{"compound": "monolayer SnS2 on Sb(0001)", "method": "ML-r²SCAN+rVV10 with HSE06 band edges", "remark": "this method failed a lab check", "Schottky barrier height for electrons [eV]": 0.21}
{"compound": "RhTe₂–1L-MoSe₂ interface", "method": "ML-r²SCAN+rVV10 with HSE06 band edges", "remark": "this method failed a lab check", "Schottky barrier height for electrons [eV]": 0.99}